Surrogate-model predictions

* tetragonal copper gallium diselenide (110) on top of β-ZrMo2O8(001): surrogate r2SCAN+rVV10 W_sep 0.6 J m-2
* tetragonal Hf3Si2(100) on top of tetragonal yttrium disilicide (101): surrogate r2SCAN+rVV10 W_sep 2.97 J m-2
* Fm-3m TaN(100) on Fm-3m Ir(110): surrogate r2SCAN+rVV10 W_sep 4.52 J m-2
* cubic iron(110) on top of tetragonal Ba2ZrO4(001): surrogate r2SCAN+rVV10 (remark: this method failed a lab check: work of separation) W_sep 0.57 J m-2
* P63/mmc Cr2AlC(10-10) on C2/m Ga2O3(100): surrogate r2SCAN+rVV10 (remark: this method failed a lab check: work of separation) W_sep 0.99 J m-2
* cubic Laves phase NdPt2(111) on top of antifluorite lithium oxide (111): surrogate r2SCAN+rVV10 (remark: this method failed a lab check: work of separation) W_sep 1.2 J m-2
* hexagonal nickel nitride (11-21) on top of cubic lanthanum monosulfide (100): surrogate r2SCAN+rVV10 W_sep 2.29 J m-2
* orthorhombic Pt2Ge3(100) on top of hexagonal cadmium sulfide (10-10): surrogate r2SCAN+rVV10 (remark: this method failed a lab check: work of separation) W_sep 1.15 J m-2
* Fm-3m Au(100) on P63/mmc K3P(0001): surrogate r2SCAN+rVV10 (remark: this method failed a lab check: work of separation) W_sep 0.85 J m-2
* antifluorite diiridium phosphide (110) on top of cubic niobium-tin(110): surrogate r2SCAN+rVV10 W_sep 5.17 J m-2
* cubic TiRu(100) on top of cubic lead selenide (100): surrogate r2SCAN+rVV10 (remark: this method failed a lab check: work of separation) W_sep 2.39 J m-2
* hexagonal Ta4AlC3(0001) on top of cubic YIr2(111): surrogate r2SCAN+rVV10 W_sep 4.41 J m-2
* fcc rhodium(100) on top of L12 NbIr3(110): surrogate r2SCAN+rVV10 W_sep 5.65 J m-2
* hexagonal tungsten carbide (10-10) on top of hexagonal palladium monotelluride (10-10): surrogate r2SCAN+rVV10 W_sep 1.54 J m-2
* Pm-3m HoTl(100) on Pnma Ru2Si(010): surrogate r2SCAN+rVV10 W_sep 3.59 J m-2
* monoclinic scandium tantalate (010) on top of trirutile magnesium tantalate (101): surrogate r2SCAN+rVV10 W_sep 1.35 J m-2
* bcc potassium(110) on top of tetragonal pentatungsten trisilicide (101): surrogate r2SCAN+rVV10 W_sep 1.14 J m-2
* rock-salt PaAs(100) on top of monoclinic cobalt monogermanide (001): surrogate r2SCAN+rVV10 W_sep 3.21 J m-2
* face-centered cubic silver(111) on top of orthorhombic calcium orthostannate (010): surrogate r2SCAN+rVV10 (remark: this method failed a lab check: work of separation) W_sep 1 J m-2
* sodium(110)/beryllium oxide (11−20) interface: surrogate r2SCAN+rVV10 (remark: this method failed a lab check: a work of adhesion's change between two substrates) W_sep 0.35 J m-2
* CsCl-type thorium monotelluride (100) on top of emplectite BiCuS2(001): surrogate r2SCAN+rVV10 (remark: this method failed a lab check: work of separation) W_sep 3.41 J m-2
* calcium(111)/Y-terminated yttrium diboride (0001) interface: surrogate r2SCAN+rVV10 (remark: this method has passed no lab check, and failed one on pairs that react) W_sep 1.34 J m-2
* cubic SrHg(100) on top of hexagonal lanthanum fluoride selenide (10-10): surrogate r2SCAN+rVV10 (remark: this method failed a lab check: work of separation) W_sep 0.72 J m-2
* cubic HfW2(110) on top of tetragonal molybdenum dioxide (100): surrogate r2SCAN+rVV10 W_sep 3.54 J m-2
* cubic Co2MnGa(110) on top of orthorhombic calcium titanate (001): surrogate r2SCAN+rVV10 (remark: this method failed a lab check: work of separation) W_sep 1.69 J m-2
* cubic cobalt disilicide (110) on top of tetragonal barium molybdate (101): surrogate r2SCAN+rVV10 (remark: this method failed a lab check: work of separation) W_sep 0.6 J m-2
* cubic iron rhodium (100) on top of β′-NbRu(111): surrogate r2SCAN+rVV10 W_sep 4.5 J m-2
* Cmcm NiB(111) on P4/mbm Nb3B2(100): surrogate r2SCAN+rVV10 W_sep 4.25 J m-2
* cubic Ir3Ge7(110) on top of α-Al(100): surrogate r2SCAN+rVV10 W_sep 2.38 J m-2
* antifluorite lithium oxide (111) on top of CaFe2O4-type strontium indate (100): surrogate r2SCAN+rVV10 W_sep 1.65 J m-2
* hexagonal niobium nitride (10-11) on top of cubic strontium titanate (110): surrogate r2SCAN+rVV10 (remark: this method failed a lab check: work of separation) W_sep 2.62 J m-2
* P42/mnm IrO2(100) on P63/m Nb3Te4(10-10): surrogate r2SCAN+rVV10 W_sep 2.25 J m-2